1. K₂MnO₃ (Cmcm): ML-r²SCAN+rVV10 predicted band-gap energy 1.11 eV